Estimates from a network trained on simulations for real and hypothetical materials (not first-principles results)

| Crystal | Functional | Specific mass [g cm⁻³] |
|---|---|---|
| amorphous As52Y48 oxide | an ML model of a learned potential | 4.51 |
| amorphous Ge17Te12S71 | an ML model of a learned potential | 2.81 |
| amorphous 70.1SrO-13Sc2O3-16.9SiO2 (mol%) | an ML model of a learned potential | 4.05 |
| amorphous Ge18As48Te23Se11 | an ML model of a learned potential | 4.87 |
| amorphous Ge19Si7Te50Se24 | an ML model of a learned potential | 4.71 |
| amorphous Si46As49Sb5 | an ML model of a learned potential | 4.00 |
| amorphous Al0.73Si0.27O1.314N0.214 | an ML model of a learned potential | 2.82 |
| amorphous Si11Se84S5 | an ML model of a learned potential | 3.66 |
| amorphous Ga14Si7Te30Se49 | an ML model of a learned potential | 4.64 |
| amorphous Ga34Ge21Te25Se20 | an ML model of a learned potential | 4.92 |
| amorphous Ge15Si23Te62 | an ML model of a learned potential | 4.55 |
| amorphous As2Te74Se24 | an ML model of a learned potential | 5.52 |